Compound; Symmetry; Case; Method; Remark; Result
P-6m2 MoC(10-10) on Cmc21 Ca3Ti2O7(100); -; -; ML-r²SCAN+rVV10 with HSE06 band edges; this method failed a lab check; n-type Schottky barrier 1.96 eV
CrN(100) grown on MoSe2(0001); -; -; ML-r²SCAN+rVV10 with HSE06 band edges; -; valence-band offset (CrN minus MoSe2) 0.18 eV
KCdVCl6; P-31c; -; ML-r²SCAN+U+rVV10; -; effective mass of holes 11.7 m0
rhenium in tungsten at 900 K; -; -; ML-r²SCAN; -; free energy of grain boundary segregation -0.53 eV
C14H10Li2O6; P21/c; -; ML-r²SCAN+rVV10; -; predicted bandgap 2.85 eV
MgCuAl3; Pmma; -; ML-r²SCAN; -; electrical resistivity at 300 K 8.6 micro-ohm cm
Ra2InPaO6; P-3m1; (0001) surface plane, from the bulk band edges; ML-HSE; -; ionization energy 5.18 eV
BiSeBr; Pnma; -; ML-r²SCAN+rVV10; -; me* 0.40 m0
HfGa2TcSnW2; Cm; -; ML-r²SCAN; -; electrical resistivity at 300 K 74 micro-ohm cm
In0.5Al0.5As0.5625Sb0.4375/InAs heterojunction (substrate: InAs(001)); -; -; ML-HSE06+SOC; this method failed a lab check; valence-band offset (In0.5Al0.5As0.5625Sb0.4375 minus InAs) 0.12 eV
V2AlC on Ge(001); -; -; ML-r²SCAN with HSE06 band edges; this method failed a lab check; n-type Schottky barrier 0.52 eV
BaLi2SnSe4; I222; (010) surface plane, from the bulk band edges; ML-HSE; -; ionization energy 6.35 eV
PbInCrCl6; P312; (2-1-11) surface plane; ML-r²SCAN+U+rVV10; -; γ_surf 0.23 J/m2
amorphous Ni86Ge10B4; -; -; ML-r²SCAN; "a learned potential made the glass; the modulus is about 15% above a fully relaxed glass's"; tensile modulus 117 GPa
melt-quenched amorphous Al2O3-B2O3-CaO (37.4 mol% CaO and 25.2 mol% B2O3, balance Al2O3); -; -; ML-r²SCAN with HSE06's shift; "a learned potential made the glass; this method failed a lab check"; predicted optical gap E_opt from Tauc extrapolation 6.25 eV
Al8Zn16AsP7Se16; P2/m; carriers: holes; ML-HSE06 with spin-orbit coupling where it matters, averaged at 300 K, over all directions; -; HSE06 mean hole effective mass mh* 0.60 m0
Ra4BaPbMo2O12; P-1; -; ML-HSE; -; predicted bandgap 2.60 eV
GaAs/InxAl1−xAs (x = 0.5) heterojunction (substrate: GaAs(001)); -; -; ML-HSE06+SOC; this method failed a lab check; conduction-band offset (In0.5Al0.5As minus GaAs) 0.11 eV
amorphous Si75C25 at 2.206 g/cm³; -; -; ML-r²SCAN+rVV10; a learned potential made the glass; tensile modulus 121 GPa
magnesium in tungsten at 750 K; -; -; ML-r²SCAN; -; free energy of grain boundary segregation -0.74 eV
Mg3Sc8CuO16; P-3; -; ML-r²SCAN and r²SCAN+rVV10; -; static dielectric constant ε0 15.6
Mg32CrV7O40; P4/m; (120) surface plane; ML-r²SCAN+U; -; γ_surf 1.31 J/m2
ZrSc2VPd12; P1; (01-1) surface; ML-r²SCAN; -; WF 4.45 eV
SrSnO3/LaScO3 on KNbO3(001); -; -; an ML model of a dielectric-dependent hybrid+SOC; this method failed a lab check; valence-band offset (SrSnO3 minus LaScO3) -0.77 eV